Crystal	Space group	Case	Method	Remark	Result
La0.5Bi0.5Ga0.5Y0.5O3/La0.5Y0.5ScO3 on BaZr0.75Sn0.25O3(001)	-	-	an ML model of a dielectric-dependent hybrid + SOC	this method failed a lab check	CBO (La0.5Y0.5ScO3 relative to La0.5Bi0.5Ga0.5Y0.5O3) 1.55 eV
Mn5Ru6Sc	Immm, No. 71	(121) surface	ML-DFT-r2SCAN	-	work function φ 4.24 eV
Zr2Pd3Ga	Fmmm	-	ML-DFT-r2SCAN	-	predicted band-gap energy 0.00 eV
AsCa2Ni3	Cm	-	ML-r2SCAN+rVV10, from the Fermi surface	-	⟨ωp⟩ 2.95 eV
C2H5O6P	P21/c	(100) surface, from the bulk band edges	ML-r2SCAN+rVV10	-	IP 7.34 eV
ScTi2Ga3	P2/m	-	ML-DFT-r2SCAN	-	predicted band-gap energy 0.00 eV
PdSb6Tc	C2/m, No. 12	-	ML-r2SCANh	-	heat of formation -0.20 eV atom⁻¹
Ge2Sb2Te5(0001)/NdCuS2(001) heterostructure	-	-	ML-r2SCAN+rVV10 with HSE06 band edges	4f levels left out	VBO (Ge2Sb2Te5 relative to NdCuS2) 0.85 eV